Machine-learning estimates, not calculations

1. film of Cu(110) (Fm-3m) on Ag2ZnSnS4(001) (I-42m): ML-r2SCAN+rVV10 (remark: this method failed a lab check: work of separation) work of separation 1.4 J/m²
2. film of Al(100) (Fm-3m) on SrP(10-10) (P-62m): ML-r2SCAN+rVV10 (remark: this method failed a lab check: work of separation) work of separation 1.2 J/m²
3. film of Pb(110) (Fm-3m) on LiPb(11-20) (R-3m): ML-r2SCAN+rVV10 work of separation 0.9 J/m²
4. film of RbGeI3(100) (Pm-3m) on PbS(100) (Fm-3m): ML-r2SCAN+rVV10 work of separation 0.3 J/m²
5. CuPd(110) on Nb2O5(110) (B-type pentoxide structure): ML-r2SCAN+rVV10 (remark: this method failed a lab check: a work of adhesion's change between two substrates) work of separation 1.1 J/m²
6. Pm-3m CsCl(110) on Pbca PdSe2(001): ML-r2SCAN+rVV10 work of separation 0.3 J/m²
7. film of ZrRu(110) (Pm-3m) on CaAgP(10-10) (P-62m): ML-r2SCAN+rVV10 (remark: this method failed a lab check: work of separation) work of separation 2.8 J/m²
8. film of Ho(0001) (P63/mmc) on TaP(101) (I41md): ML-r2SCAN+rVV10 work of separation 4 J/m²
9. P63/mmc TaS2(0001) on Pm-3m NbIr3(111): ML-r2SCAN+rVV10 work of separation 2.5 J/m²
10. P63/mmc BN(0001) on F-43m AlP(110): ML-r2SCAN+rVV10 work of separation 0.3 J/m²
11. Pnma Co2Si(100) on Fm-3m Cs2PtCl6(100): ML-r2SCAN+rVV10 (remark: this method failed a lab check: work of separation) work of separation 0.6 J/m²
12. film of Mo(111) (Im-3m) on TiGe2(010) (Fddd): ML-r2SCAN+rVV10 work of separation 4 J/m²
13. film of Zr(0001) (P63/mmc) on Zr2Ni(101) (I4/mcm): ML-r2SCAN+rVV10 work of separation 3.3 J/m²
14. Fm-3m PtSn2(110) on P63/mmc Ti2GaC(0001): ML-r2SCAN+rVV10 work of separation 3.5 J/m²
15. Al(111) on LaInO3(001) (orthorhombic perovskite structure): ML-r2SCAN+rVV10 (remark: this method failed a lab check: a work of adhesion's change between two substrates) work of separation 1.7 J/m²
16. film of Zr2InN(0001) (P63/mmc) on YbHg(110) (Pm-3m): ML-r2SCAN+rVV10 work of separation 2.5 J/m²